Estimates, from a fitted model

For each compound: ML-estimated band gap energy [electron volts]; ML-estimated formation energy [eV atom⁻¹]; ML-estimated volume per atom [Å³ per atom]; ML-estimated volume modulus [GPa]; ML-estimated Vickers hardness [gigapascals]
MnTe0.99S0.01: 1.57 -0.56 26.2 38 1.2
Zn0.95Ga2Hg0.05Se4: 2.34 -0.78 23.8 47 2.9
La0.25Nd0.75TaN2O: 1.95 -2.12 13.21 190 12
K2Sn0.7As2Ge0.3S6: 1.96 -0.69 25.8 20 0.66
SrSiTe0.2W0.8O6: 3.74 -2.76 13.30 90 5.6
Cu3P3Rh3Se8S6: 1.29 -0.37 20.9 47 3.1
V(GeSe2)2: 0.71 -0.51 22.0 39 1.8
PbTe3Zr: 0.29 -0.75 31.6 28 1.2
Sr2V2S3O12.35N0.65: 2.61 -2.18 13.79 47 3.7
Ga0.32In1.68Se3: 1.93 -0.67 27.7 35 2.2
TbNa1.6Ag0.4O3: 2.01 -2.41 13.46 90 5.6
SN2: 4.19 0.67 16.83 9 1.4
Sm0.424In0.106Ga0.37Al0.1As: 0.85 -0.88 22.8 75 5.3
Bi2Se1.5S1.5: 0.75 -0.30 26.5 39 1.1
Sr1.47La0.53MnO4: 1.82 -2.90 13.25 120 7.6
KAg0.6Tl2.4Se2 (space group C2/m, No. 12): 1.18 -0.58 29.9 21 0.66
Si2.7Te0.3N4 (space group P63/m, No. 176): 4.71 -1.12 12.13 180 18
InBAs2: 1.01 -0.03 19.66 90 6.6
CuAl3As2Se2: 2.14 -0.69 22.0 72 4.1
PbMo0.92W0.08O4: 3.52 -1.81 15.01 62 2.3
Fe2S5Tb2: 0.91 -1.52 19.27 80 3.2
CuGa0.13In0.87Se2 (space group I-42d, No. 122): 1.06 -0.52 23.9 57 2.3
Mo2TeO5 (space group C2/m, No. 12): 1.36 -1.67 16.07 44 4.1
Ba2La4GeO10: 4.73 -3.34 16.82 110 6.9